Machine-learning estimates, not calculations

estimated r2SCAN gives diffusion of the Mg_Si-v_Si complex in orthorhombic nickel monosilicide a migration barrier of 1.98 eV.